Learned estimates of DFT results for possibly hypothetical materials (not calculations):

formula & symmetry & case & functional & remark & result \\
\hline
RbPb$_{2}$I$_{5}$ & I4/mcm & - & ML-r²SCAN+rVV10 and r²SCAN & - & averaged LO-phonon energy E$_{LO}$ 12.0 meV \\
Hf$_{2}$Fe$_{2}$CoIrAl$_{2}$ & P$\bar{4}$m2 & - & ML-r2SCAN meta-GGA & - & transverse speed of sound 3.38 km/s \\
Ca$_{2}$Ir$_{4}$CuSb$_{3}$ & P$\bar{4}$m2 & - & ML-r2SCAN meta-GGA & - & E-modulus 96 GPa \\
La6SmGa3Ge9Au12 & Pmm2 & - & ML-r2SCAN meta-GGA & - & ε″ (interband, 0.75 eV) 36.1 \\
Hf$_{3}$NiZnPdAl$_{3}$ & P$\bar{6}$ & - & ML-r2SCAN meta-GGA & - & E$_{coh}$ with spin-orbit coupling 4.97 eV per atom \\
Sr$_{4}$Zr$_{3}$Mn$_{6}$Si$_{4}$Pt$_{3}$ & P1 & - & ML-r2SCAN meta-GGA & - & average interband dielectric loss factor ε″ over the 800–2500 nm band 26.3 \\
ZrMo2N4 & Pmmn & - & ML-r2SCAN meta-GGA & - & glass limit of κ$_{lat}$ 1.90 W/m·K \\
TaV2Sn3O7 & P4/mbm & - & ML-r²SCAN+rVV10 & - & maximum atomic magnetic moment μ$_{max}$ 1.79 Bohr magnetons \\
BaScZrN$_{3}$ & Imm2 & - & ML-r2SCAN meta-GGA & - & estimated minimum direct band gap 1.52 eV \\
Nd$_{3}$Ag$_{4}$P$_{4}$O$_{2}$ & I4/mmm & - & ML-r2SCAN meta-GGA & - & root-mean-square Fermi velocity 5.27 ×10⁵ m/s \\
Ta$_{9}$O$_{21}$(SbO$_{4}$) & I$\bar{4}$ & - & ML-r2SCAN meta-GGA & - & E$_{coh}$ with spin-orbit coupling 7.00 eV per atom \\
Y$_{2}$Ga$_{2}$Au & P4/mbm & - & ML-r2SCAN meta-GGA & - & volume per atom 21.5 Å³/atom \\
Ba$_{3}$Ti$_{2}$PtO$_{9}$ & P6$_{3}$mc & - & ML-r²SCAN+U & - & F$_{vib}$(100 K) 56.2 meV/atom \\
film of CuAl(001) on LaZn(110) & - & - & ML-r²SCAN+rVV10 & - & contact potential difference (CPD) 1.30 eV \\
AuInS2 & P-421m & - & ML-r²SCAN+rVV10 shifted to the HSE06 gap & - & threshold energy for direct absorption of 10 per micrometer 3.46 eV \\
Ba$_{6}$Ca$_{9}$CrCoRu$_{7}$ & Fm$\bar{3}$m & - & ML-r2SCAN meta-GGA & - & Poisson's ratio (μ) 0.320 \\
PVO$_{5}$ & P2$_{1}$/c & - & ML-r2SCAN meta-GGA & - & estimated SOC-corrected minimum direct gap 2.00 eV \\
Ti$_{2}$CrO$_{6}$ & P$\bar{1}$ & - & ML-r²SCAN+rVV10 & - & transverse speed of sound 4.57 km/s \\
Ca2ScIn3 & P-3m1 & - & ML-r2SCAN meta-GGA & - & localized surface plasmon resonance quality factor −ε$_{1}$/ε$_{2}$ at 633 nm 0.17 \\
ScTaO$_{4}$ & P2$_{1}$/c & at 300 K & ML-r2SCAN meta-GGA & - & wavenumber below which vibrational modes carry 90% of the heat current 244 cm-1 \\
GdCuBi2 & Cmcm & - & ML-r2SCAN meta-GGA & - & average sound velocity 1.74 km/s \\
Nb$_{8}$Cr$_{7}$GaCo$_{16}$ & Immm & - & ML-r2SCAN meta-GGA & - & absorption cross section per particle volume (C$_{abs}$/V) for a small sphere immersed in water, 700 to 1350 nm 3.47 μm²/μm³ \\
Ti$_{3}$Cu$_{8}$Ge$_{8}$W$_{3}$ & P2/m & - & ML-r2SCAN meta-GGA & - & DOS at E$_{F}$ 0.355 per eV per atom \\
TaP(001) on top of As$_{2}$O$_{5}$(100) & - & - & ML-r²SCAN+rVV10 with HSE06 band edges & this method failed a lab check & p-type SBH 3.83 eV \\